Values estimated by a neural network for possibly hypothetical materials (not calculations).

ErPt$_{3}$ on InP(100)
functional: ML-r2SCAN with HSE06 band edges
remark: this method failed a lab check; 4f levels left out
electron barrier: 0.3 eV

YSb on Ge(100)
functional: ML-r2SCAN
interface energy: 0.6 J/m²

CuSn(NH3)2(OH)6 in P-1
functional: ML-HSE06
electronic permittivity: 2.7

ZrSb2 in I4/mcm
functional: ML-r2SCAN
remark: without LO-TO splitting
highest zone-center phonon: 217 cm-1

a-Al$_{0.8}$Ga$_{0.2}$O$_{1.5}$/monolayer MoS$_{2}$ interface
functional: ML-r2SCAN with hybrid band edges
remark: a learned potential made the glass; this method failed a lab check
electron barrier: 1.6 eV

ordered SrSe$_{0.5}$S$_{0.5}$(120) surface in No. 33
functional: ML-r2SCAN
ionization potential: 4.5 eV

AlPO4 in Pm, (13-1) surface
functional: ML-r2SCAN
ionization potential: 7.9 eV

Li$_{6}$GeCl$_{8}$ in No. 225
functional: ML-r2SCAN
formation energy: -1.8 eV/atom

Cu$_{13}$Ge$_{2}$(101) surface in No. 12
functional: ML-r2SCAN
work function: 4.8 eV

Cu$_{2}$Zr$_{2}$O in No. 227
functional: ML-r2SCAN+rVV10
predicted band gap: 0.0 eV

film of Pnnm FeAs$_{2}$(001) on R$\bar{3}$m AgInO$_{2}$(01$\bar{1}$2)
functional: ML-r2SCAN+rVV10
remark: this method failed a lab check
work of separation: 1.6 J/m²

GeIrS in P21/c, Ta on Ir's site
functional: an ML model of the study of a defect (r2SCAN, against HSE06's band edges)
remark: further charges may be stable
defect's formation energy in mid-gap, under the growth that favours it: 2.4 eV

double-layer MnSb$_{2}$Te$_{4}$
functional: ML-r2SCAN+rVV10
remark: this method failed a lab check
work of separation: 0.31 J/m²

As in R-3m, dilute Cu solute
functional: ML-r2SCAN+rVV10
heat of solution from its element: 0.9 eV

SnGe in F-43m, Ge and Sn on each other's sites, charge: 0
functional: ML-r2SCAN
energy to exchange two nearby atoms: 0.1 eV

Ti$_{5}$Rh$_{4}$Al in No. 123
functional: ML-r2SCAN
predicted band gap: 0.0 eV

Bi$_{2}$Cu$_{2}$SiO$_{4}$Se$_{2}$ in No. 139
functional: ML-r2SCAN
electron effective mass: 0.3 m_e

ZnIn$_{3}$Al$_{3}$SnO$_{8}$ in No. 1
functional: ML-G0W0 with spin-orbit coupling
predicted band gap: 2.0 eV

Sr$_{9}$Mg$_{5}$Ge$_{7}$ in No. 62, interstitial Sr (Sr$_{\mathrm{i}}$)
functional: ML-HSE06
remark: further charges may be stable
transition level above valence band (+1/0): 0.5 eV

β-(Al$_{x}$Ga$_{1-x}$)$_{2}$O$_{3}$ (x = 0.75)/β-(In$_{x}$Ga$_{1-x}$)$_{2}$O$_{3}$ (x = 0.125) heterojunction, pseudomorphic on β-Al$_{0.75}$Ga$_{1.25}$O$_{3}$(010)
functional: an ML model of a dielectric-dependent hybrid + spin-orbit coupling
remark: this method failed a lab check
electron barrier from the first layer into the second: -1.8 eV

YCu$_{4}$ZnGa$_{2}$ in No. 166
functional: ML-r2SCAN
bulk modulus: 106 GPa

LaRuRhGa$_{2}$(112) surface in No. 129
functional: ML-RPBE
adsorption energy of N by RPBE: -0.3 eV

Zr$_{3}$V$_{2}$Sn$_{6}$(001) surface in No. 59
functional: ML-r2SCAN
surface energy: 1.1 J/m2

Bi(SO$_{3}$)I(001) surface in No. 14, from the bulk band edges
functional: ML-HSE06
ionization potential: 7.1 eV